Surrogate-model predictions

ML-r2SCAN+rVV10 run on Fd-3m YPt2(111) on Pm-3m SrHg(111) finished: ideal work of separation = 2.4 J m-2
ML-r2SCAN+rVV10 run on P42/mnm MoO2(101) on P-3m1 Ag2F(10-10) finished: ideal work of separation = 1.7 J m-2
ML-r2SCAN+rVV10 run on Nb₂C(100) with a VN(100) overlayer finished: ideal work of separation = 2.9 J m-2
ML-r2SCAN+rVV10 run on Pt₂Si(112) with a Co₂AlSi₂(0001) overlayer finished: ideal work of separation = 2.7 J m-2
ML-r2SCAN+rVV10 run on P63/mmc MnBi(10-10) on Fm-3m SrCl2(110) (remark: this method failed a lab check: work of separation) finished: ideal work of separation = 0.4 J m-2
ML-r2SCAN+rVV10 run on YPd₃(111) with a Pd₃Sn(111) overlayer finished: ideal work of separation = 3.4 J m-2
ML-r2SCAN+rVV10 run on GaAs(111)B with a body-centered cubic W(111) overlayer (remark: this method failed a lab check: work of separation) finished: ideal work of separation = 3.2 J m-2
ML-r2SCAN+rVV10 run on LaNbO₄(110) with a Ba₃As₁₄(010) overlayer finished: ideal work of separation = 0.4 J m-2
ML-r2SCAN+rVV10 run on SrZn₂P₂(0001) with a Sc₅Si₃(0001) overlayer (remark: this method failed a lab check: work of separation) finished: ideal work of separation = 2 J m-2
ML-r2SCAN+rVV10 run on CeO₂(111) with a PaAs₂(001) overlayer (remark: this method failed a lab check: work of separation) finished: ideal work of separation = 1.5 J m-2
ML-r2SCAN+rVV10 run on Sc₂Te₃(001) with a CaZrO₃(100) overlayer finished: ideal work of separation = 1.4 J m-2
ML-r2SCAN+rVV10 run on Cmcm CaTi2O4(021) on I41md TaP(101) finished: ideal work of separation = 2.8 J m-2
ML-r2SCAN+rVV10 run on Au(111) with a Fe₃Si(111) overlayer finished: ideal work of separation = 3.2 J m-2
ML-r2SCAN+rVV10 run on Fm-3m TaN(100) on Im-3m W(110) finished: ideal work of separation = 4.1 J m-2
ML-r2SCAN+rVV10 run on Ag(111)/LiCl(001) (remark: this method failed a lab check: a work of adhesion's change between two substrates) finished: ideal work of separation = 0.4 J m-2
ML-r2SCAN+rVV10 run on P63/m Ti3Se4(10-10) on Pmc21 InGaN2(010) [wurtzite (10-10)] (remark: this method failed a lab check: work of separation) finished: ideal work of separation = 1.6 J m-2
ML-r2SCAN+rVV10 run on MgF₂(100) with a TiSi₂(111) (Fddd) overlayer (remark: this method failed a lab check: work of separation) finished: ideal work of separation = 0.3 J m-2
ML-r2SCAN+rVV10 run on Cmcm NiB(110) on P4/mmm TaRu(101) finished: ideal work of separation = 4.5 J m-2
ML-r2SCAN+rVV10 run on Fm-3m Co2MnGa(111) on P-3m1 BaMg2As2(0001) (remark: this method failed a lab check: work of separation) finished: ideal work of separation = 2.1 J m-2
ML-r2SCAN+rVV10 run on Ru₂Si(001) with a FeB(210) overlayer finished: ideal work of separation = 3.7 J m-2
ML-r2SCAN+rVV10 run on WSi₂(001) with a Pd(100) overlayer finished: ideal work of separation = 4.8 J m-2
ML-r2SCAN+rVV10 run on Fm-3m Ir(100) on P-3m1 HfSe2(0001) (remark: this method failed a lab check: work of separation) finished: ideal work of separation = 1.3 J m-2
ML-r2SCAN+rVV10 run on PrB₆(111) with a Ti(101̄1) overlayer finished: ideal work of separation = 3.9 J m-2
ML-r2SCAN+rVV10 run on C2/m CoGe(100) on P42/mbc PdSe(100) (remark: this method failed a lab check: work of separation) finished: ideal work of separation = 1.9 J m-2